# Values estimated by a neural network for possibly hypothetical materials (not first-principles results)

Calculations on Sc6GdS5 [C2/m] with ML-DFT (r2SCAN) yield a spectral reflectance R(λ) at 650 nm of 66.5 %.